Machine-learning estimates, not calculations

{"formula": "rhombohedral lanthanum aluminate", "case": "gold hopping between interstitial positions, q = +2", "xc": "ML-predicted r2SCAN", "migration barrier [eV]": 2.01}
{"formula": "BN", "sg": "F-43m", "case": "La migration by the vacancy mechanism, zinc-blende, on B's site, paired with a vacancy of B, charge -3", "xc": "ML-predicted r2SCAN", "migration barrier [eV]": 4.01}
{"formula": "cuprite cuprous oxide", "case": "niobium incorporated on the copper sublattice neighboring a missing copper atom (NbCu–VCu)", "xc": "estimated HSE06", "remark": "shallow levels aren't counted", "(0/1+) defect level above the top of the valence band [eV]": 1.64}
{"formula": "cubic yttrium oxide", "sg": "Ia-3, #206", "case": "lutetium incorporated on the yttrium sublattice neighboring an interstitial carbon atom (Lu_Y–C_i)", "xc": "estimated HSE06", "binding energy for neutral pair from neutral constituents (energy cost of separating the pair) [eV]": 0.2}